# Learned estimates of DFT results for materials that may not exist (not first-principles results)

Calculations on B–Pb–O–N glass (24.8 at.% B, 22 at.% Pb, 40.9 at.% O and 12.2 at.% N) with ML-r2SCAN+rVV10 (remark: a learned potential made the glass) yield a density of 5.99 g/cm³.

With ML-r2SCAN, we obtain for a Bi3Ag/a-Al2O3 gate stack (remark: a learned potential made the glass; this method failed a lab check) an effective work function of 4.31 eV.

Calculations on La2MgHg2MoWO12 (space group C2) with ML-r2SCAN+U and HSE06 yield an electronic permittivity of 4.36.

With ML-r2SCAN, we obtain for CrMoSc4 (space group F-43m) a shear modulus of 35.1 GPa.

With ML-r2SCAN+rVV10 with HSE06 band edges, we obtain for the monoclinic LuNbO4(010)/hexagonal InGaO3(10-12) heterointerface a valence offset (film less substrate) of 0.09 eV.

With ML-r2SCAN with hybrid band edges, we obtain for the a-La0.8Y0.2O1.5/ML MoS2 interface (remark: a learned potential made the glass; this method failed a lab check) an electron barrier of 3.72 eV.

Calculations on aluminum containing dissolved zirconium at 400 kelvin with ML-r2SCAN yield a free energy of segregation to grain boundaries of -0.47 eV.

Calculations on a cubic TiRu(111)/cubic Cs2GeF6(111) Schottky contact, fit 3 with ML-r2SCAN+rVV10 with HSE06 band edges (remark: this method failed a lab check) yield an electron barrier of 1.04 eV.